Please note that all values here are machine-learned estimates of the indicated method's results, not actual calculations or measurements. Some random noise has been added.

Entry for a single S interstitial held at a vacancy decorated with two N on adjacent substitutional sites in Ge: ML-predicted HSE06 trapping energy (energy released when the neutral cluster binds one more neutral interstitial) = about 3.60 eV.
Method: ML-predicted HSE06; property: overall cluster binding energy (all species neutral, positive when more stable than the fully separated parts); structure: a vacancy decorated with one Bi and one P on adjacent substitutional sites in germanium; value: 3.2 eV.
Entry for the complex formed when an interstitial Mo atom joins a single P4V defect in Si (remark: all defects neutral): ML-predicted HSE06 binding energy of the added interstitial = 1.81 eV.
The relaxed work of adhesion obtained with ML-predicted r2SCAN for WSi2(001) (molybdenum disilicide structure) covered first with C at an areal density of 8.1 nm^-2 and then with Co(0001) (remark: not checked against measurements) is 3.2 J/m2.
ML-predicted HSE06 neutral-pair binding energy (positive when the pair is more stable than its separate neutral parts) for a single O vacancy and the Ta interstitial side by side in anatase TiO2: -0.31 eV.
As for a complex of Li at a site normally held by Ge and Pd on a host lattice site at nearest-neighbour separation in germanium, the binding energy (energy released when two neutral defects form a neutral pair) with ML-predicted HSE06 comes out at 1.1 eV.
Method: ML-predicted HSE06; property: neutral-pair binding energy (positive when the pair is more stable than its separate neutral parts); structure: As substituting for O immediately neighbouring interstitial Ni in ZnO (P63mc); value: 2.2 eV.
ML-predicted r2SCAN | the Cu(111)/orthorhombic perovskite-type LaGaO3(100) junction incorporating Si impurities at 9.4e14 cm⁻² (remark: not checked against measurements) | work of separation (relaxed separated slabs minus the joined interface, per unit area, with the impurity on its preferred side) | 1.2 J/m2
Checked the ML-predicted r2SCAN interfacial segregation energy (energy at the preferred interface site, taking the semiconductor interior as zero) for interstitial Cr at the plane of contact between FeB4 and SiGe(001) (remark: an idealized interface) and got -1.6 eV.
